CuAu(101) on LaPO4(010) (monazite structure) by ML-r²SCAN+rVV10 (remark: this method failed a lab check) => work of separation (WoS) 0.56 J/m^2
Sb (0001) deposited on LaAlO3 (10−10) by ML-r²SCAN+rVV10 (remark: this method failed a lab check) => work of separation (WoS) 0.34 J/m^2
Pb (111) deposited on B-terminated VB2 (0001) by ML-r²SCAN+rVV10 (remark: this method failed a lab check) => work of separation (WoS) 1.62 J/m^2
La(001) on Ti2N(101) (anti-rutile structure) by ML-r²SCAN+rVV10 (remark: this method failed a lab check) => work of separation (WoS) 2.49 J/m^2
Ag (111) deposited on LaB6 (111) by ML-r²SCAN+rVV10 (remark: this method failed a lab check) => work of separation (WoS) 1.35 J/m^2
Na(110) on TaSi2(0001) (C40 structure) by ML-r²SCAN+rVV10 (remark: this method failed a lab check) => work of separation (WoS) 1.17 J/m^2
Ir (001) deposited on NbN (001) by ML-r²SCAN+rVV10 (remark: this method failed a lab check) => work of separation (WoS) 3.98 J/m^2
CuPd (110) deposited on BaSO4 (100) by ML-r²SCAN+rVV10 (remark: this method failed a lab check) => work of separation (WoS) 0.57 J/m^2